Estimates for ideal, clean interfaces

Calculations on P63/mmc V2GaC(0001) on P63mc BeO(10-10) with ML-estimated r2SCAN+rVV10 (remark: this method failed a lab check: work of separation) yield an interfacial work of separation of 1.49 J/m^2.
With ML-estimated r2SCAN+rVV10, we obtain for R-3m Ti8C5(0001) on P63/mmc Ti3AlC2(0001) an interfacial work of separation of 5.41 J/m^2.
With ML-estimated r2SCAN+rVV10, we obtain for cubic Sr₃SnO(110)/α-Ti₂Se(100) an interfacial work of separation of 1.16 J/m^2.
Calculations on the interface between TiAl(101) and ZrSiO₄(101) (zircon type) with ML-estimated r2SCAN+rVV10 (remark: this method failed a lab check: a work of adhesion's change between two substrates) yield an interfacial work of separation of 1.73 J/m^2.
Calculations on Ir(001) on Mo2B(101) (CuAl2 structure) with ML-estimated r2SCAN+rVV10 (remark: this method has passed no lab check, and failed one on pairs that react) yield an interfacial work of separation of 6.04 J/m^2.
With ML-estimated r2SCAN+rVV10, we obtain for orthorhombic Pd₇Se₄(010)/fcc Pb(100) an interfacial work of separation of 1.75 J/m^2.
Calculations on hexagonal NiAs(101̄0)/cubic LaNi₂(100) with ML-estimated r2SCAN+rVV10 yield an interfacial work of separation of 3.1 J/m^2.
Calculations on P213 PdGa(110) on C2/m Pt3Si(10-1) with ML-estimated r2SCAN+rVV10 yield an interfacial work of separation of 3.29 J/m^2.